As–Sb–Te glass (4 at.% As, 10 at.% Sb and 86 at.% Te) | ML-r2SCAN+rVV10 (remark: a learned potential made the glass) | ΔE_form 0.10 eV atom⁻¹
TiGeZrLaOx glass (Ti:Ge:Zr:La = 35:32:18:15) | ML-r2SCAN+rVV10 (remark: a learned potential made the glass) | ΔE_form -2.94 eV atom⁻¹
glassy Fe–Co–Y–P (62 at.% Fe, 22 at.% Co, 7 at.% Y and 9 at.% P) | ML-r²SCAN (remark: a learned potential made the glass) | ΔE_form -0.06 eV atom⁻¹
Ge–Sb–Te–Se glass (6 at.% Ge, 32 at.% Sb, 24 at.% Te and 38 at.% Se) | ML-r2SCAN+rVV10 (remark: a learned potential made the glass) | ΔE_form -0.11 eV atom⁻¹
As–Te–Se glass (4 at.% As, 49 at.% Te and 47 at.% Se) | ML-r2SCAN+rVV10 (remark: a learned potential made the glass) | ΔE_form 0.11 eV atom⁻¹
Ti–Sb–Te glass (16 at.% Ti, 14 at.% Sb and 70 at.% Te) | ML-r2SCAN+rVV10 (remark: a learned potential made the glass) | ΔE_form -0.18 eV atom⁻¹
amorphous Y39Al35N26 oxynitride with 19% N | ML-r2SCAN+rVV10 (remark: a learned potential made the glass) | ΔE_form -2.85 eV atom⁻¹
glassy Co–B–P (92 at.% Co, 3 at.% B and 5 at.% P) | ML-r²SCAN (remark: a learned potential made the glass) | ΔE_form 0.06 eV atom⁻¹
InMgOx glass (In:Mg = 71:29) | ML-r2SCAN+rVV10 (remark: a learned potential made the glass) | ΔE_form -2.03 eV atom⁻¹
amorphous Si71Rb23K6 oxide | ML-r2SCAN+rVV10 (remark: a learned potential made the glass) | ΔE_form -2.88 eV atom⁻¹
Hf-Si-O-N glass (cation ratio Hf:Si = 50:50, N/(N+O) = 0.48) | ML-r2SCAN+rVV10 (remark: a learned potential made the glass) | ΔE_form -2.34 eV atom⁻¹
Si0.393C0.607:H glass (16 at.% H, 2.317 g/cc) | ML-r2SCAN+rVV10 (remark: a learned potential made the glass) | ΔE_form 0.25 eV atom⁻¹
glassy Co–Hf–B (66 at.% Co, 5 at.% Hf and 29 at.% B) | ML-r²SCAN (remark: a learned potential made the glass) | ΔE_form -0.07 eV atom⁻¹
Ge–As–Sb–Se glass (18 at.% Ge, 19 at.% As, 6 at.% Sb and 57 at.% Se) | ML-r2SCAN+rVV10 (remark: a learned potential made the glass) | ΔE_form -0.12 eV atom⁻¹
amorphous S19Se81 | ML-r2SCAN+rVV10 (remark: a learned potential made the glass) | ΔE_form 0.10 eV atom⁻¹
glassy Ta–Hf–P (50 at.% Ta, 28 at.% Hf and 22 at.% P) | ML-r²SCAN (remark: a learned potential made the glass) | ΔE_form -0.41 eV atom⁻¹
amorphous Al39Y28Si24B9 oxide | ML-r2SCAN+rVV10 (remark: a learned potential made the glass) | ΔE_form -3.29 eV atom⁻¹
amorphous Al53Si30Ta17 oxide | ML-r2SCAN+rVV10 (remark: a learned potential made the glass) | ΔE_form -3.07 eV atom⁻¹
amorphous Ge70Si12Zr12Ca6 oxide | ML-r2SCAN+rVV10 (remark: a learned potential made the glass) | ΔE_form -2.16 eV atom⁻¹
amorphous As21S39Se40 | ML-r2SCAN+rVV10 (remark: a learned potential made the glass) | ΔE_form 0.04 eV atom⁻¹
amorphous Ta44Cu33Y23 oxide | ML-r2SCAN+rVV10 (remark: a learned potential made the glass) | ΔE_form -2.87 eV atom⁻¹
Ge–Sb–Te–Se glass (47 at.% Ge, 12 at.% Sb, 15 at.% Te and 26 at.% Se) | ML-r2SCAN+rVV10 (remark: a learned potential made the glass) | ΔE_form 0.00 eV atom⁻¹
glassy Cu–Co–Zr–Y (28 at.% Cu, 28 at.% Co, 24 at.% Zr and 20 at.% Y) | ML-r²SCAN (remark: a learned potential made the glass) | ΔE_form -0.03 eV atom⁻¹
YZrAlSiOx glass (Y:Zr:Al:Si = 60:20:14:6) | ML-r2SCAN+rVV10 (remark: a learned potential made the glass) | ΔE_form -3.69 eV atom⁻¹